Pm3Fe21Cu14Au5 [#115]; ML-r²SCAN; lowest plasma frequency ω_p: 2.85 eV
Sr3Al2Ge3 [Cmcm]; ML-r²SCAN; lowest plasma frequency ω_p: 0.98 eV
Ba3Pt2Ga4 [C2/m]; ML-r²SCAN; lowest plasma frequency ω_p: 1.98 eV
Ti3Au2Zn3 [#189]; ML-r²SCAN; lowest plasma frequency ω_p: 2.18 eV
SrLa4Rh [#11]; ML-r²SCAN; lowest plasma frequency ω_p: 1.72 eV
V3WRu3 [#65]; ML-r²SCAN; lowest plasma frequency ω_p: 3.72 eV
SrMn2Al5 [#139]; ML-r²SCAN; lowest plasma frequency ω_p: 2.08 eV
Ti6NiBi2 [#189]; ML-r²SCAN; lowest plasma frequency ω_p: 1.04 eV
La5PtGe2 [Pbam]; ML-r²SCAN; lowest plasma frequency ω_p: 1.29 eV
CaSrGaAl [#38]; ML-r²SCAN; lowest plasma frequency ω_p: 2.41 eV
In3Ga5 [#63]; ML-r²SCAN; lowest plasma frequency ω_p: 5.92 eV
Li2GdTa3Si4Ir6 [#62]; ML-r²SCAN; lowest plasma frequency ω_p: 1.37 eV
CaAg2Mn8 [#12]; ML-r²SCAN; lowest plasma frequency ω_p: 1.49 eV
Zn2Ga11Fe3Pd6 [P1]; ML-r²SCAN; lowest plasma frequency ω_p: 2.02 eV
SrZnGa2Sc [Imm2]; ML-r²SCAN; lowest plasma frequency ω_p: 2.61 eV
Fe6Ru5 [#12]; ML-r²SCAN; lowest plasma frequency ω_p: 2.42 eV
Ho4AlC2Bi [#187]; ML-r²SCAN; lowest plasma frequency ω_p: 0.43 eV
HfVNi [#74]; ML-r²SCAN; lowest plasma frequency ω_p: 2.82 eV
Sr4Au3Bi [#139]; ML-r²SCAN; lowest plasma frequency ω_p: 3.16 eV
Al2Ir3Pd [#194]; ML-r²SCAN; lowest plasma frequency ω_p: 3.35 eV
Lu2ScS4 [#11]; ML-r2SCAN+rVV10; lowest plasma frequency ω_p: 1.12 eV
FeLi4Al5 [#123]; ML-r²SCAN; lowest plasma frequency ω_p: 2.63 eV
Ta12Si3Se16S8 [#58]; ML-r2SCAN+rVV10; lowest plasma frequency ω_p: 0.50 eV
CaRhIrGa2 [#119]; ML-r²SCAN; lowest plasma frequency ω_p: 2.34 eV